Estimates for ideal, clean interfaces

According to ML-predicted r²SCAN+rVV10, MAX-phase Ti2GaN(0001) covered by cubic TiRu(111) has a work of separation of 4.74 J/m².